Properties predicted by machine learning for known or invented materials (not simulated directly):

Calculations on the N_O defect in monoclinic Ca₂PtSnO₆ (P2₁/c) with ML-r2SCAN with HSE06 band edges (remark: further charges may be stable) yield a (0/-) charge transition level above the VBM of 1.88 eV.

Calculations on monoclinic La₂Ni₂Ir (C2/m) with ML-r2SCAN yield a bulk modulus B of 86 GPa.

Calculations on the neutral V_Mg defect in tetragonal SrCa₂MgNi (P4/mmm) (Mg-rich) with ML-r2SCAN yield a ΔEf of 1.18 eV.

Calculations on a film of YZn₁₂ on Ga₂AsSb(110) with ML-r2SCAN with HSE06 band edges (remark: this method failed a lab check) yield an electron Schottky barrier of 0.09 eV.